| Crystal | Space group | System | Functional | Remark | Result |
|---|---|---|---|---|---|
| BaAl$_2$Se$_4$ | I422, tetragonal | (1 1 0)-oriented surface | ML-r2SCAN | - | E$_{vac}$ − E$_{VBM}$ 4.5 eV |
| ordered Sn$_{0.75}$Ge$_{0.25}$O$_2$ | Immm, orthorhombic | chlorine at the oxygen position (ClO), defect formation energy minimized over growth conditions | ML-r2SCAN with HSE06 band edges | further charges may be stable | ΔH$_f$ (E$_F$ = E$_{VBM}$ + E$_g$/2) 1.2 eV |
| HgZrO$_3$ | Pnma, orthorhombic | - | ML-HSE06 | - | predicted bandgap energy 2.7 eV |
| stack of two HfO$_2$ monolayers | - | - | ML-r2SCAN+rVV10 | this method failed a lab check | work of separation 0.43 J m-2 |
| LaYAl$_3$CuTe$_4$Se$_3$ | I$\bar{4}$, tetragonal | - | ML-G0W0 with spin-orbit coupling | - | predicted bandgap energy 2.2 eV |
| barium chromate (BaCrO$_4$) | P2/c, monoclinic | fluorine interstitial (F$_{\mathrm{i}}$), defect formation energy minimized over growth conditions | ML-r2SCAN with HSE06 band edges | further charges may be stable | ΔH$_f$ (E$_F$ = E$_{VBM}$ + E$_g$/2) 1.7 eV |
| a-As$_{19}$S$_{52}$Se$_{29}$ | - | - | ML-r2SCAN+rVV10 | a learned potential made the glass | tensile modulus 12 GPa |
| CuZn (110)/LaGaO$_3$ (010) (orthorhombic perovskite structure) stack | - | - | ML-r2SCAN+rVV10 | this method failed a lab check | work of separation 2.0 J m-2 |
| Mg$_2$IrPd | P3m1, trigonal | - | ML-r2SCAN | - | shear modulus μ 52 GPa |
| Cu(Mg) alloy at 600 K | - | - | ML-r2SCAN | - | ΔG$_{seg}$ at grain boundaries -0.5 eV |
| Ba$_{0.5}$Sr$_{0.5}$Zr$_{0.25}$Hf$_{0.75}$O$_3$/PbTi$_{0.75}$Zr$_{0.25}$O$_3$, (001) orientation, at the in-plane lattice constant of KTaO$_3$ | - | - | an ML model of a dielectric-dependent hybrid + spin-orbit coupling | this method failed a lab check | E$_v$(Ba$_{0.5}$Sr$_{0.5}$Zr$_{0.25}$Hf$_{0.75}$O$_3$) - E$_v$(PbZr$_{0.25}$Ti$_{0.75}$O$_3$) -1.4 eV |
| Ag$_3$V$_3$Te$_2$O$_{12}$ | Ia$\bar{3}$d, cubic | - | ML-HSE06 | - | predicted bandgap energy 2.5 eV |
| CdZn2O3 | Cmc21 | - | ML-r2SCAN | - | shear modulus μ 31 GPa |
| SnMn(SO4)2 | P321 | - | ML-r2SCAN+U | - | hole effective mass 8 m_0 |
| Y$_2$Sc$_2$Ge$_3$ | C2/m, monoclinic | - | ML-r2SCAN+D4 | - | shear modulus μ 48 GPa |
| a-As$_8$S$_{29}$Te$_{63}$ | - | - | ML-r2SCAN with HSE06's shift | a learned potential made the glass; this method failed a lab check | predicted E$_g$ (Tauc) 0.6 eV |